Estimated by a model fitted to DFT

Crystal & Functional & Remark & Work of separation W$_{sep}$ [J/m^2] \\
\hline
calcium iodide (0001) covered by α-W(100) & estimated r2SCAN+rVV10 & this method failed a lab check: work of separation & 0.5 \\
tetraindium triselenide (010) covered by Cu$_{2}$CdSiTe$_{4}$(001) & estimated r2SCAN+rVV10 & - & 0.2 \\
Cmc21 Si2N2O(010) on P3121 AlAsO4(0001) & estimated r2SCAN+rVV10 & - & 2.2 \\
lutetium(10$\bar{1}$0) covered by palladium monogermanide (101) & estimated r2SCAN+rVV10 & - & 3.3 \\
interface between cadmium(0001) and tantalum nitride (001) (rock salt type) & estimated r2SCAN+rVV10 & this method has passed no lab check, and failed one on pairs that react & 1.2 \\
strontium cyanamide (01$\bar{1}$2) covered by yttrium sesquicarbide (100) & estimated r2SCAN+rVV10 & this method failed a lab check: work of separation & 0.9 \\
palladium(110) covered by Co$_{2}$MnSi(211) & estimated r2SCAN+rVV10 & - & 4.6 \\
cesium hexafluorogermanate (110) covered by hafnium silicate (101) & estimated r2SCAN+rVV10 & - & 0.5 \\
barium selenide (100) covered by tungsten disulfide (0001) & estimated r2SCAN+rVV10 & - & 0.3 \\
Co$_{2}$FeAl(111) covered by ScNi$_{2}$(100) & estimated r2SCAN+rVV10 & - & 4.2 \\
sodium iodide (100) covered by Hf$_{5}$Te$_{4}$(110) & estimated r2SCAN+rVV10 & this method failed a lab check: work of separation & 0.3 \\
P4/mmm TiAl(101) on I41/a CaMoO4(101) & estimated r2SCAN+rVV10 & this method failed a lab check: work of separation & 1.8 \\
Nb$_{5}$Te$_{4}$(100) covered by iridium(110) & estimated r2SCAN+rVV10 & - & 1.9 \\
interface between gallium(010) and α-MoB-structured molybdenum monoboride (110) & estimated r2SCAN+rVV10 & this method has passed no lab check, and failed one on pairs that react & 2.5 \\
R-3c NdAlO3(0001) on R-3c LaAlO3(0001) & estimated r2SCAN+rVV10 & - & 3.2 \\
NdZn(110) covered by Pt$_{3}$Ge$_{2}$(100) & estimated r2SCAN+rVV10 & - & 3.4 \\
trigonal silica(10$\bar{1}$1) covered by rhenium(0001) & estimated r2SCAN+rVV10 & this method failed a lab check: work of separation & 2.5 \\
Ag$_{2}$BaGeS$_{4}$(110) covered by niobium disilicide (0001) & estimated r2SCAN+rVV10 & this method failed a lab check: work of separation & 1.3 \\
Ti$_{5}$Al$_{2}$C$_{3}$(0001) covered by palladium monogermanide (101) & estimated r2SCAN+rVV10 & - & 4 \\
Gd$_{3}$BiO$_{3}$(100) covered by rhodium(100) & estimated r2SCAN+rVV10 & this method failed a lab check: work of separation & 3 \\
R-3m RbLuSe2(0001) on R-3c Al2O3(0001) & estimated r2SCAN+rVV10 & - & 0.6 \\
cadmium silicon arsenide (110) covered by Co$_{2}$FeSi(111) & estimated r2SCAN+rVV10 & this method failed a lab check: work of separation & 2.9 \\
interface between osmium(0001) and M′-fergusonite-structured yttrium tantalate ($\bar{1}$11) & estimated r2SCAN+rVV10 & this method failed a lab check: a work of adhesion's change between two substrates & 1.4 \\
Ta$_{4}$AlC$_{3}$(0001) covered by iridium(111) & estimated r2SCAN+rVV10 & - & 6.3 \\